Values estimated by a neural network for real and hypothetical materials

formula & space group & method & remark & estimated E_gap [eV] \\
\hline
BaCr3(InO3)4 & P1 & ML-DFT-HSE06 & - & 1.75 \\
Sr2CoRuO6 & Pnma & ML-DFT-HSE06 & - & 2.05 \\
C14H32N2O8P2 & P-1 & ML-DFT-HSE06 & - & 6.79 \\
BaSnS3 & Pnma & ML-HSE06+D3 & - & 1.66 \\
Ge3Sb4Se9S3 & R3c & ML-DFT-HSE06 & - & 1.90 \\
Gd3InV4O16 & C222 & ML-DFT-HSE06 & - & 4.48 \\
SrTeSe & Imm2 & ML-DFT-HSE06 & - & 0.00 \\
AgCoPd2O6 & C2/m & ML-DFT-HSE06 & - & 1.89 \\
KTbSe4 & P4/nbm & ML-DFT-HSE06 & 4f levels left out & 1.25 \\
SrVO3F & P-62m & ML-DFT-HSE06 & - & 4.45 \\
KAl3SnP4 & P3m1 & ML-DFT-HSE06 & - & 1.48 \\
Cu8Cd3Sn4MoTe8Se8 & Cm & ML-DFT-HSE06 & - & 0.35 \\
Hg2HfTe4 & Cmmm & ML-DFT-HSE06 & - & 0.49 \\
MgPbCl4 & C2/m & ML-HSE06+D3 & - & 4.43 \\
K2Mg2CrSi4SeO17 & C2 & ML-DFT-HSE06 & - & 3.08 \\
Ba3Sr3Cr2P4N4 & Pmn21 & ML-DFT-HSE06 & - & 0.91 \\
CuTi3Se6 & R-3 & ML-DFT-HSE06 & - & 0.00 \\
Ba9Sr3In6B2P16 & C2/c & ML-G0W0 with spin-orbit coupling & - & 1.84 \\
RbYTe2 & R-3m & ML-DFT-HSE06 & - & 2.02 \\
KAs3(SO4)2(OH)6 & R-3m & ML-DFT-HSE06 & - & 5.80 \\
Ag3Sr(TeO4)2 & C2/m & ML-DFT-HSE06 & - & 0.00 \\
Ba2LaPuO6 & P21/c & ML-DFT-HSE06 & - & 3.34 \\
CrMo2O2S4 & R3m & ML-DFT-HSE06 & - & 0.41 \\
CsMg4As2P & P4/mmm & ML-DFT-HSE06 & - & 1.84 \\
Na2Hf2Sb2O & I4/mmm & ML-DFT-HSE06 & - & 0.00 \\
Gd2Sn2Se5 & P-3m1 & ML-HSE06+D3 & - & 1.03 \\
LuGeSbIrBr9 & P-3m1 & ML-DFT-HSE06 & - & 2.72 \\
Na4Mn3Ag2Ge3Se12 & P-1 & ML-DFT-HSE06 & - & 1.98 \\
Rb2PdI6 & Fm-3m & ML-DFT-HSE06 & - & 0.47 \\
Ba3Ca2Ge2N6 & C2/c & ML-DFT-HSE06 & - & 2.63 \\
Al12Cr2Fe3Co7W2 & P-3m1 & ML-DFT-HSE06 & - & 0.00 \\
Sn5Se2I6 & C2/m & ML-DFT-HSE06 & - & 1.51 \\